Machine-learning estimates, not calculations

crystal	symmetry	system	theory	remark	result
α-quartz SiO2	P3221	germanium substituting for silicon next to a carbon atom at an interstitial site	surrogate HSE06	-	energy gain upon Ge_Si(0) + C_i(-1) → Ge_Si–C_i(-1) 0.87 eV
α-Al2O3	-	Ni_Al-Cu_i pair	ML-predicted HSE06	-	binding energy of the complex formed via Ni_Al(-1) + Cu_i(+1) → Ni_Al–Cu_i(0) 1.04 eV
crystalline InGaZnO4, with Ga and Zn ordered in rows	-	nearest-neighbor pair of substitutional Si on the Zn sublattice and Na substituting for Zn	ML-estimated HSE06	-	binding energy of the pair in charge state +1 0.9 eV
silicon	-	single P atom replacing Si directly beside interstitial Si	ML-predicted HSE06	-	binding energy (positive if they attract) (P_Si(+1) + Si_i(0) → P_Si–Si_i(+1)) 0.54 eV
Hf0.5Zr0.5O2 in hafnia's polar orthorhombic form, with Hf and Zr in alternate (001) planes	-	substitutional Ge on the Zr site paired with an interstitial N atom at nearest-neighbour distance	estimated HSE06	shallow levels aren't counted	transition level above valence band (-1/-2) 4.74 eV
wurtzite GaN	-	C on N's site next to interstitial F	ML-predicted HSE06	shallow levels aren't counted	transition level above valence band (-1/-2) 1.88 eV
wurtzite AlN	-	nearest-neighbour configuration of substitutional Ba on the Al site and one Ni atom in place of a host Al atom	surrogate HSE06	shallow levels aren't counted	transition level above valence band (+2/+1) 0.24 eV
monoclinic ZrO2	-	Be substituting for Zr paired with substitutional Nb on the Zr site at nearest-neighbour distance	estimated HSE06	-	binding energy (positive if they attract) (Fermi level at mid-gap) 0.65 eV
bulk hexagonal BN	-	one Sr atom in place of a host B atom paired with a single In atom replacing B at nearest-neighbour distance	ML-estimated HSE06	-	association energy for In_B(-1) + Sr_B(-1) → In_B–Sr_B(-2) 0.37 eV
La2O3	P-3m1	Br migration by the vacancy mechanism, hexagonal, on O's site, paired with a vacancy of O, charge +1	surrogate r2SCAN	-	migration enthalpy 2.65 eV
SiC	F-43m	vanadium migration by the vacancy mechanism, 3C, on Si's site, paired with a vacancy of Si, charge -1	surrogate r²SCAN	-	migration barrier 4.63 eV
2H-WS2	P63/mmc	Ta on W's site next to Ti on W's site	ML-estimated HSE06	shallow levels aren't counted	-2/-3 ionization level above the VBM 1.24 eV
β-Ga2O3	-	nearest-neighbor pair of Sn in place of one Ga atom and As on the O site	ML-predicted HSE06	-	pair binding energy for a Fermi level at the conduction band's bottom 0.6 eV
NiSi2	Fm-3m	Si-site Ru with an adjacent Si vacancy, fluorite-type	ML-predicted r2SCAN	-	energy barrier for diffusion (excluding formation) 2.04 eV
beta-Si3N4	-	Ca_Si-Mn_Si pair	ML-HSE06	-	reaction energy gain for Ca_Si(-2) + Mn_Si(-1) → Ca_Si–Mn_Si(-3) -0.86 eV
bixbyite Sc2O3	-	Re on Sc's site next to interstitial N	ML-estimated HSE06	shallow levels aren't counted	transition level above valence band (+4/+3) 1.09 eV